* non-crystalline 61.3B<sub>2</sub>O<sub>3</sub>-38.7SrO (mol%): ML-r2SCAN with HSE06's shift (remark: a learned potential made the glass; this method failed a lab check) predicted Tauc band gap 6.8 eV
* non-crystalline 73.2TiO<sub>2</sub>-9.3Ta<sub>2</sub>O<sub>5</sub>-17.5ZrO<sub>2</sub> (mol%): ML-r2SCAN with HSE06's shift (remark: a learned potential made the glass; this method failed a lab check) predicted Tauc band gap 4.1 eV